Task: estimate the ML-r²SCAN+rVV10 result for the (110) surface of CuVAs2 in P21/m.
Answer: electron work function 4.92 eV

Q: What does ML-r2SCAN give for the (01-11) surface of Al2WCN2 in #156?
A: The electron work function is 4.04 eV.

Q: What does ML-r2SCAN give for the (0 0 1) surface of orthorhombic BaGe$_{5}$ in Cmcm, orthorhombic?
A: The electron work function is 2.88 eV.

Q: What does ML-PBEsol give for the (0 1 0) surface of orthorhombic CaInSi in Amm2, orthorhombic?
A: The electron work function is 3.69 eV.